- Bi₂ClDyO₄ [P4/mmm, #123]: ML-r2SCAN birefringence δ 0.152
- H7CBrNO [P21/c]: ML-r²SCAN and r²SCAN+rVV10 birefringence δ 0.052
- CuO₄Zr [I4₁/a, #88]: ML-HSE06 birefringence δ 0.439
- O₃SnZn [C222₁, #20]: ML-HSE06 birefringence δ 0.030
- Bi₂Te₃ [Pnma, #62]: ML-r2SCAN birefringence δ 1.027
- Cs₄F₁₀Ni₃ [Cmce, #64]: ML-HSE06 birefringence δ 0.009
- Ag₃O₃SV [R3c, #161]: ML-r2SCAN birefringence δ 0.086
- Al₃N₄Y [Pmn2₁, #31]: ML-r²SCAN, of the electrons alone, at long wavelengths birefringence δ 0.064
- SrO2 [Pna21]: ML-r2SCAN birefringence δ 0.063
- Al₂Te₄Zn [Fd-3m, #227]: ML-HSE06 birefringence δ 0.000
- As₂FeGaO₉Sn [I4/mmm, #139]: ML-r²SCAN+U and HSE06 birefringence δ 0.053
- KAs2 [P21/c]: ML-r2SCAN birefringence δ 0.681
- La₂Se₅Zr [Pnma, #62]: ML-r2SCAN birefringence δ 0.121
- Ca₂MgN₆Rb₄Si₂ [C2/m, #12]: ML-HSE06 birefringence δ 0.092
- BaBe₂O₈V₂ [P-3, #147]: ML-r2SCAN birefringence δ 0.020
- MnSe₆Tl₂Zr₂ [C2/m, #12]: ML-r²SCAN, of the electrons alone, at long wavelengths birefringence δ 0.307